* Cu2Al3Ga (#12): ML-r2SCAN resistivity times mean free path along best axis 9.8 ×10⁻¹⁶ Ω m²
* ScRhAu2 (#123): ML-r2SCAN interband ε2 (3 eV) 20.5
* La3YRu2 (#12): ML-r2SCAN lowest plasma frequency 2.00 eV
* InGeRu3Pt9Rh5 (#6): ML-r2SCAN net moment 0.001 μB/atom